Output of a DFT surrogate for materials that may not exist (not calculations):

Within ML-r2SCAN+rVV10, two-layer CrPSe4 (remark: this method failed a lab check) is found to have a work of adhesion (W_ad) of 0.266 J m-2.

Within ML-r2SCAN+rVV10, two-layer SnBr2 (remark: this method failed a lab check) is found to have a work of adhesion (W_ad) of 0.208 J m-2.

two-layer NiPS3 was studied in ML-r2SCAN+rVV10 (remark: this method failed a lab check), where its work of adhesion (W_ad) equals 0.276 J m-2.

Within ML-r2SCAN+rVV10, two-layer GeI2 (remark: this method failed a lab check) is found to have a work of adhesion (W_ad) of 0.202 J m-2.

Within ML-r2SCAN+rVV10, two-layer Sb3Se4 (remark: this method failed a lab check) is found to have a work of adhesion (W_ad) of 0.335 J m-2.

two-layer HfAsSe was studied in ML-r2SCAN+rVV10 (remark: this method failed a lab check), where its work of adhesion (W_ad) equals 0.406 J m-2.

Within ML-r2SCAN+rVV10, bilayer MgPTe3 (remark: this method failed a lab check) is found to have a work of adhesion (W_ad) of 0.247 J m-2.

two-layer As2SO6 was studied in ML-r2SCAN+rVV10 (remark: this method failed a lab check), where its work of adhesion (W_ad) equals 0.315 J m-2.

two-layer SnSb2Te4 was studied in ML-r2SCAN+rVV10 (remark: this method failed a lab check), where its work of adhesion (W_ad) equals 0.326 J m-2.

Within ML-r2SCAN+rVV10, two-layer CdPSe3 (remark: this method failed a lab check) is found to have a work of adhesion (W_ad) of 0.249 J m-2.

bilayer PdSBr2 was studied in ML-r2SCAN+rVV10 (remark: this method failed a lab check), where its work of adhesion (W_ad) equals 0.258 J m-2.

Within ML-r2SCAN+rVV10, two-layer CuC2Se2O6F6 (remark: this method failed a lab check) is found to have a work of adhesion (W_ad) of 0.202 J m-2.